## BaCd2As2 (P-3m1), (10-12) surface, from the bulk band edges
ML-r²SCAN+rVV10 results
ionization energy: 3.91 eV

## orthorhombic GdEr3V4O16 (C222)
ML-HSE06 results
remark: 4f levels left out
estimated band gap: 4.54 eV